Estimates for ideal, clean interfaces

Compound & Functional & Ideal work of separation (W_sep) [J/m^2] \\
\hline
R32 Ni3S2(01-12) on Fm-3m ThSe(100) & ML-predicted r2SCAN+rVV10 & 2.42 \\